ML-r2SCAN meta-GGA gives SnZnO3 (space group Pnma, No. 62) a universal anisotropy index A^U of 0.094.
ML-r2SCAN meta-GGA predicts that PrSnSi3 (space group Cm, No. 8) has a universal anisotropy index A^U of 0.86.
ML-r2SCAN meta-GGA gives SrIrAl9 (space group P6_3/mmc, No. 194) a universal anisotropy index A^U of 2.00.
ML-r2SCAN meta-GGA predicts that Ho7Au2Te2 (space group C2/m, No. 12) has a universal anisotropy index A^U of 0.45.
ML-r2SCAN meta-GGA predicts that LaMg6In4Pt2Rh2 (space group Amm2) has a universal anisotropy index A^U of 0.52.
ML-r2SCAN+U predicts that MnSn(AsO4)2 (space group I-4m2, No. 119) has a universal anisotropy index A^U of 1.21.
ML-r2SCAN+U predicts that Ca3Y4Fe3Sb6W4O38 (space group P-1, No. 2) has a universal anisotropy index A^U of 0.249.
ML-r2SCAN meta-GGA predicts that NbPdGe (space group Pnma, No. 62) has a universal anisotropy index A^U of 0.60.
ML-r2SCAN meta-GGA predicts that LaMg3Zn2Co3 (space group Ima2, No. 46) has a universal anisotropy index A^U of 0.45.
ML-r2SCAN meta-GGA predicts that In4SnTe8 (space group R3m, No. 160) has a universal anisotropy index A^U of 1.54.
ML-r2SCAN meta-GGA predicts that Sc4Pt5Zn (space group P4/mmm, No. 123) has a universal anisotropy index A^U of 1.28.
ML-r2SCAN meta-GGA predicts that CoNiRh2 (space group R-3m, No. 166) has a universal anisotropy index A^U of 0.62.